Ni<sub>5</sub>B<sub>4</sub>O<sub>10</sub>F<sub>2</sub> [Pm], (110) surface, from the bulk band edges; ML-HSE; ionisation energy: 7.5 eV
Ba<sub>6</sub>La<sub>12</sub>Al<sub>6</sub>InPd<sub>2</sub> [P2], neutral vacant Al site (VAl), Al-rich; ML-r²SCAN; defect formation enthalpy ΔH<sub>f</sub>: 1.5 eV
AlAsSb (Sb content 43.75%)/GaSb heterojunction grown on InAs(110); ML-HSE06+SOC (remark: this method failed a lab check); ΔE<sub>c</sub> (GaSb relative to AlAs<sub>0.5625</sub>Sb<sub>0.4375</sub>): -0.1 eV
amorphous Si31Ge17S52; an ML model of a learned potential; specific mass: 2.2 g/cc
LaIrAuSb<sub>2</sub> [P4/nmm]; ML-r²SCAN; estimated band gap: 0.0 eV
Zr<sub>0.53</sub>Si<sub>0.26</sub>P<sub>0.21</sub>O<sub>2.105</sub> glass; ML-r²SCAN+rVV10 (remark: a learned potential made the glass); gravimetric density: 3.9 g/cc
Pnma Ni2Si(100) on I-4 Cu2ZnSnS4(100); ML-r²SCAN+rVV10 with HSE06 band edges (remark: this method failed a lab check); Schottky barrier Φ<sub>n</sub>: 0.6 eV
Si<sub>0.89</sub>Mg<sub>0.11</sub>O<sub>x</sub>N<sub>y</sub> glass (N/(N+O) = 0.16); ML-HSE (remark: a learned potential made the glass); estimated gap with tail states: 4.9 eV
Y3Zr2Sn3 [P63/mcm], (10-10) surface; ML-r²SCAN; vacuum work function: 3.9 eV
crystalline MoVN<sub>2</sub>/a-HfO<sub>2</sub> interface; ML-r²SCAN (remark: a learned potential made the glass); W<sub>sep</sub> (unrelaxed): 2.0 J/m²
Ti2NbCu [P4/mmm]; ML-r²SCAN; formation enthalpy: 0.0 eV/atom
Sr<sub>0.51</sub>Si<sub>0.49</sub>O<sub>x</sub>N<sub>y</sub> glass (N/(N+O) = 0.34); ML-r²SCAN (remark: a learned potential made the glass); formation energy: -2.5 eV/atom
amorphous Ge69Al25Ta6 oxynitride with 40% N; ML-r²SCAN (remark: a learned potential made the glass); formation energy: -1.7 eV/atom
P-3m1 La2O3(0001) on I4/mmm Rb2HgO2(001), fit 2; ML-r²SCAN+rVV10 (remark: this method failed a lab check); interfacial work of separation: 0.3 J/m²
H<sub>11</sub>Ni<sub>32</sub>W<sub>57</sub> glass (1.639 g/cc); ML-r²SCAN+rVV10 (remark: a learned potential made the glass); elastic modulus (E): 162 GPa
Hf14NbAl7V15Ni6 [I4/mmm]; ML-r²SCAN; K<sub>0</sub>: 132 GPa
Ga<sub>20</sub>Ge<sub>13</sub>S<sub>40</sub>Si<sub>27</sub> glass; ML-r²SCAN+D3 (remark: a learned potential made the glass); formation energy: -0.3 eV/atom
Y(0001) on an YPO<sub>4</sub>(100) substrate; ML-r²SCAN+rVV10 with HSE06 band edges; Schottky barrier Φ<sub>n</sub>: 2.5 eV
Zr2OsGe2 [C2/m]; ML-r²SCAN; G: 80 GPa
amorphous Pb68Bi32 oxynitride with 47% N; ML-r²SCAN+rVV10 (remark: a learned potential made the glass); elastic modulus (E): 33 GPa
InAs/AlGaSb (Al content 93.75%) heterojunction grown on Al<sub>0.0625</sub>Ga<sub>0.9375</sub>Sb(001); ML-HSE06+SOC (remark: this method failed a lab check); ΔE<sub>c</sub> (Al<sub>0.9375</sub>Ga<sub>0.0625</sub>Sb relative to InAs): 1.4 eV
BiOCl monolayer in contact with Tl(0001); ML-r²SCAN+rVV10; W<sub>ad</sub> (unrelaxed): 0.3 J/m²
crystalline Nb<sub>3</sub>HfN<sub>4</sub>/a-HfO<sub>2</sub> interface; ML-r²SCAN (remark: a learned potential made the glass); W<sub>sep</sub> (unrelaxed): 2.0 J/m²
Hf<sub>6</sub>C<sub>2</sub>N<sub>5</sub> [C2/m], Hf–C antisite pair, charge: 0; ML-r²SCAN; energy cost of swapping two nearby atoms: 9.4 eV